Learned estimates of DFT results for materials that may not exist (not calculations)

With ML-HSE, we obtain for Rb9Li9Sb2Te12 (P-1, triclinic) a predicted bandgap of 2.0 eV.
Calculations on an InN(10-10)/SeO2(100) stack with ML-r2SCAN+rVV10 with HSE06 band edges yield a valence band lineup (film measured from the substrate) of 2.2 eV.
Calculations on amorphous La19.7Al16.7Hf6.4O36.6N20.6 with ML-r2SCAN+rVV10 (remark: a learned potential made the glass) yield a density ρ of 5.8 g/cm³.
Calculations on monolayer GaTe in contact with HfTe2 with ML-r2SCAN+rVV10 with HSE06 band edges (remark: this method failed a lab check) yield an n-type barrier height of 1.3 eV.
With ML-r²SCAN, we obtain for Ca7Co3Bi2Ir (I422) an electrical resistivity at 300 K of 86 uOhm cm.
With ML-r²SCAN, we obtain for Nb3Au on InAlP2(001) an interface energy per unit area of 0.1 J/m^2.
With ML-r2SCAN with hybrid band edges, we obtain for the a-Ca0.8Y0.2O1.1/GaN interface (remark: a learned potential made the glass; this method failed a lab check) a conduction band offset (CBO, the insulator relative to the semiconductor) of 1.1 eV.
Calculations on H in an interstitial position in zircon-type hafnium silicate with an ML model of the study of a defect (r2SCAN, against HSE06's band edges) (remark: further charges may be stable) yield a defect formation energy (DFE) with EF at the center of the band gap, under defect-favoring growth conditions of 1.8 eV.
Calculations on a-SiO2 with an InW metal gate with ML-r²SCAN (remark: a learned potential made the glass; this method failed a lab check) yield an eWF of 4.1 eV.
With ML-r2SCANh, we obtain for Na10TaW2SbS16 (I-4, tetragonal) a formation enthalpy of -1.1 eV atom⁻¹.
With ML-r2SCAN+rVV10 with HSE06 band edges, we obtain for monolayer HfS2 in contact with PtTe2 (remark: this method failed a lab check) an n-type barrier height of 0.2 eV.
With ML-r2SCAN+U, we obtain for a neutral Ta vacancy in SbTaO4 (Cmcm, orthorhombic) (Ta-rich) a defect formation energy of 13.1 eV.
Calculations on monolayer PbI2 in contact with In(001) with ML-r2SCAN+rVV10 yield an unrelaxed separation energy per unit area of 0.2 J/m^2.
With ML-r2SCAN+U, we obtain for the P_Co + Co_P antisite pair in CoTi(PO4)2 (P-1, triclinic) (charge: 0) an energy required to interchange two atoms on nearby lattice sites of 4.0 eV.
With an ML model of a learned potential, we obtain for amorphous Te-S-Ge-Si (28 at.% S, 21 at.% Ge and 19 at.% Si, balance Te) a density ρ of 3.6 g/cm³.
With ML-r²SCAN, we obtain for the (10-1) surface of FrSeO2Cl (P21/m) a VBM depth below vacuum of 6.1 eV.